# A fitted model's guesses for materials that may not exist

ML-r2SCAN with HSE06 band edges gives a missing Pb atom (v_{Pb}) in Pb6As4S9 (P1, No. 1) (remark: further charges may be stable) a (0/1-) charge transition level above the VBM of 0.12 eV.
ML-r2SCAN with HSE06 band edges gives a missing In atom (v_{In}) in ordered In0.25Al0.75As (P-43m, No. 215) (remark: further charges may be stable) a (0/1-) charge transition level above the VBM of 0.64 eV.
ML-r2SCAN with HSE06 band edges gives Se-site N (N_{Se}) in Cu2BeSiSe3S (Cm, No. 8) (remark: further charges may be stable) a (0/1-) charge transition level above the VBM of 0.15 eV.
ML-DFT-r2SCAN gives Ga-site Zn (Zn_{Ga}) in GaN (P6_3mc, No. 186) (remark: further charges may be stable) a (0/1-) charge transition level above the VBM of 0.41 eV.
ML-r2SCAN with HSE06 band edges gives O-site N (N_{O}) in PGaO3 (Pnma, No. 62) (remark: further charges may be stable) a (0/1-) charge transition level above the VBM of 1.30 eV.
ML-r2SCAN with HSE06 band edges predicts that O-site N (N_{O}) in Y3CuO6 (P-1, No. 2) (remark: further charges may be stable) has a (0/1-) charge transition level above the VBM of 2.04 eV.
ML-r2SCAN+rVV10 with HSE06 band edges predicts that S-site B (B_{S}) in MoS2 (R3m, No. 160) (remark: further charges may be stable) has a (0/1-) charge transition level above the VBM of 0.17 eV.
ML-DFT-HSE06 gives a H interstitial (H_{i}) in RbPt2S3 (R-3m, No. 166) (remark: further charges may be stable) a (0/1-) charge transition level above the VBM of 1.71 eV.
ML-DFT-HSE06 gives a missing Se atom (v_{Se}) in Tl3Sr2PaSe6 (C2/m, No. 12) (remark: further charges may be stable) a (0/1-) charge transition level above the VBM of 1.72 eV.
ML-DFT-HSE06 gives a H interstitial (H_{i}) in AgCdInS3 (Cc, No. 9) (remark: further charges may be stable) a (0/1-) charge transition level above the VBM of 1.64 eV.
ML-DFT-HSE06 predicts that a missing P atom (v_{P}) in MgBe3SnAsP3 (P1, No. 1) (remark: further charges may be stable) has a (0/1-) charge transition level above the VBM of 1.28 eV.
ML-r2SCAN+rVV10 with HSE06 band edges gives Se-site As (As_{Se}) in CaMgSe2 (R3m, No. 160) (remark: further charges may be stable) a (0/1-) charge transition level above the VBM of 1.07 eV.
ML-DFT-HSE06 predicts that In-site Mg (Mg_{In}) in ordered In0.75Ga0.25As (P-43m, No. 215) (remark: further charges may be stable) has a (0/1-) charge transition level above the VBM of 0.02 eV.
ML-r2SCAN with HSE06 band edges gives N on O's site in BaBiGaO4 (P21/m) (remark: further charges may be stable) a (0/1-) charge transition level above the VBM of 1.81 eV.
ML-DFT-HSE06 predicts that As on Mg's site in MgSiAs2 (I-42d) (remark: further charges may be stable) has a (0/1-) charge transition level above the VBM of 1.36 eV.
ML-DFT-HSE06 gives vanadium-site Ni (Ni_{V}) in K2VTe3 (P-1, No. 2) (remark: further charges may be stable) a (0/1-) charge transition level above the VBM of 0.72 eV.